Surrogate-model predictions

FeAl6(100) (Cmcm)/NdMg2(110) (Fd-3m) stack by ML-predicted r²SCAN+rVV10 → interfacial work of separation 2.41 J m-2
Ga(010) coating on MoSi-terminated Mo3Si(001) (A15 structure) by ML-predicted r²SCAN+rVV10 (remark: this method has passed no lab check, and failed one on pairs that react) → interfacial work of separation 2.68 J m-2
Hf5Te4(100) (I4/m)/Pd4Se(100) (P-42_1c) stack by ML-predicted r²SCAN+rVV10 → interfacial work of separation 2.45 J m-2
Ni3Sn4(100) (C2/m)/Ti3O(10-11) (P-31c) stack by ML-predicted r²SCAN+rVV10 → interfacial work of separation 3.82 J m-2
IrAs3(100) (Im-3)/PdSe2(001) (Pbca) stack by ML-predicted r²SCAN+rVV10 → interfacial work of separation 0.67 J m-2
ScPt(110) (Pm-3m)/RbHoSe2(10-14) (R-3m) stack by ML-predicted r²SCAN+rVV10 (remark: this method failed a lab check: work of separation) → interfacial work of separation 1.06 J m-2
I4/mcm Hf2Ge(211) on I-43d Cu15Si4(110) by ML-predicted r²SCAN+rVV10 → interfacial work of separation 3.41 J m-2
NbC(100) (Fm-3m)/InTe(100) (Fm-3m) stack by ML-predicted r²SCAN+rVV10 → interfacial work of separation 1.11 J m-2
Li(110) on Si-ended V3Si(111) (A15 structure) by ML-predicted r²SCAN+rVV10 (remark: this method has passed no lab check, and failed one on pairs that react) → interfacial work of separation 2.1 J m-2
Cr(100) (Im-3m)/ZrRu(111) (Pm-3m) stack by ML-predicted r²SCAN+rVV10 → interfacial work of separation 3.73 J m-2
NaLuS2(10-14) (R-3m)/Bi2GeO5(100) (Cmc2_1) stack by ML-predicted r²SCAN+rVV10 → interfacial work of separation 1.12 J m-2
BaSiN2(010) (Cmce)/NaMgF3(001) (Pnma) stack by ML-predicted r²SCAN+rVV10 → interfacial work of separation 0.4 J m-2
Ba2ZrO4(001) (I4/mmm)/LuVO4(110) (I4_1/amd) stack by ML-predicted r²SCAN+rVV10 → interfacial work of separation 0.58 J m-2
Sr(001) coating on YF3(001) (β-YF3 structure) by ML-predicted r²SCAN+rVV10 (remark: this method failed a lab check: a work of adhesion's change between two substrates) → interfacial work of separation 0.77 J m-2
B13C2(01-12) (R-3m)/SrTl(111) (Pm-3m) stack by ML-predicted r²SCAN+rVV10 → interfacial work of separation 2.36 J m-2
ZnTe(110) (F-43m)/InN(11-20) (P6_3mc) stack by ML-predicted r²SCAN+rVV10 → interfacial work of separation 0.95 J m-2
Cmcm Pd3S(001) on P21/m HfSe3(001) by ML-predicted r²SCAN+rVV10 (remark: this method failed a lab check: work of separation) → interfacial work of separation 1.37 J m-2
P42/mnm RuO2(101) on I4/mcm Ir3Si(101) by ML-predicted r²SCAN+rVV10 → interfacial work of separation 2.81 J m-2
Cr5B3(001) (I4/mcm)/Nb(100) (Im-3m) stack by ML-predicted r²SCAN+rVV10 → interfacial work of separation 4.88 J m-2
WC(10-10) (P-6m2)/Cd2GeAs4(001) (Pnma) stack by ML-predicted r²SCAN+rVV10 (remark: this method failed a lab check: work of separation) → interfacial work of separation 1.52 J m-2
Ti(10-11) (P6_3/mmc)/Mo2C(101) (Pbcn) stack by ML-predicted r²SCAN+rVV10 → interfacial work of separation 5.31 J m-2
LaPb3(100) (Pm-3m)/Ac(111) (Fm-3m) stack by ML-predicted r²SCAN+rVV10 → interfacial work of separation 1.81 J m-2
ScAl3(110) (Pm-3m)/AlAs(100) (F-43m) stack by ML-predicted r²SCAN+rVV10 (remark: this method failed a lab check: work of separation) → interfacial work of separation 1.95 J m-2
Ag(111) (Fm-3m)/TiB2(10-11) (P6/mmm) stack by ML-predicted r²SCAN+rVV10 → interfacial work of separation 2.15 J m-2